Estimated by a model fitted to DFT

## cubic LuMg(110)/cubic ZrMo2(111)
surrogate r2SCAN+rVV10 results
work of separation: 3.57 J/m²

## monoclinic tantalum ditelluride (20-1)/cubic iridium(111)
surrogate r2SCAN+rVV10 results
work of separation: 1.54 J/m²

## cubic HoMg(100)/cubic TiW(110) [bcc (110)]
surrogate r2SCAN+rVV10 results
work of separation: 2.91 J/m²

## hexagonal carbon(0001)/cubic potassium(111)
surrogate r2SCAN+rVV10 results
work of separation: 0.5 J/m²

## hexagonal Hf3Al3C5(0001)/cubic rubidium hydride (110)
surrogate r2SCAN+rVV10 results
remark: this method failed a lab check: work of separation
work of separation: 0.96 J/m²

## orthorhombic zirconium digermanide (010)/monoclinic Nb2Se(001)
surrogate r2SCAN+rVV10 results
work of separation: 1.65 J/m²

## P63/mmc Ti2GaC(0001) on P63/mmc Dy(0001)
surrogate r2SCAN+rVV10 results
work of separation: 3.15 J/m²

## Pm-3m LaCd(111) on P63/mmc Zn(0001)
surrogate r2SCAN+rVV10 results
work of separation: 1.9 J/m²

## tetragonal Mo3B2(201)/cubic zinc telluride (110)
surrogate r2SCAN+rVV10 results
remark: this method failed a lab check: work of separation
work of separation: 1.63 J/m²

## Fm-3m GeTe(100) on Cmcm InI(010)
surrogate r2SCAN+rVV10 results
work of separation: 0.34 J/m²

## cubic lead(111)/cubic iridium(111)
surrogate r2SCAN+rVV10 results
work of separation: 2.96 J/m²

## tetragonal thulium oxyiodide (001)/tetragonal Ga2AsP(001) [zincblende (100)]
surrogate r2SCAN+rVV10 results
work of separation: 0.38 J/m²